Values estimated by a neural network for known or invented materials (not first-principles results).

ML-r2SCAN run on Al2O3/crystalline NbBe interface, with 2 interfacial O atoms per nm² (remark: a learned potential made the glass; this method failed a lab check) finished: effective work function = 3.91 eV
an ML model of a learned potential run on 57.8Ga2O3·25.7Sc2O3·16.5MgO glass finished: density = 4.10 g/cm³
ML-r²SCAN+rVV10 run on cubic LaRbFr2Cl6 in Fm-3m, No. 225 finished: mean electron effective mass = 6.7 m_e
ML-r²SCAN+rVV10 run on C53H47 glass (at.%, ρ = 2.273 g/cm³) (remark: a learned potential made the glass) finished: formation energy = 0.21 eV/atom
ML-r2SCAN run on Rh2Ge/AlAs(001) stack finished: interface energy = 0.68 J/m²
ML-r2SCAN run on tetragonal Mg5AsGa in P4/mmm, No. 123 finished: plasma frequency = 5.18 eV
ML-r2SCAN run on tetragonal InCu2MgBa in I-4m2, No. 119 finished: plasma frequency = 4.77 eV
ML-r²SCAN+rVV10 run on Al3Sc(111) on YF3(010) (β-YF3 structure) (remark: this method failed a lab check) finished: work of separation = 0.41 J/m²